Estimated by a model fitted to DFT

Within ML-HSE06, the Ni_i–Ga_Si center in 4H-SiC (remark: shallow levels aren't counted) is found to have an E_CBM - E(0/−1) of 1.43 eV.